Estimated by a model fitted to DFT

Task: estimate the ML-estimated HSE06 result for C on the Ti site next to Y in place of one Ti atom in tetragonal SrTiO3 in I4/mcm.
Answer: binding energy (positive if they attract) (C_Ti(+1) + Y_Ti(-1) → C_Ti–Y_Ti(0)) 0.29 eV

Task: estimate the ML-estimated HSE06 result for Ge at a site normally held by La and Ga substituting for Al on neighbouring sites in rhombohedral perovskite LaAlO3.
Answer: pair binding energy at total charge -3 0.08 eV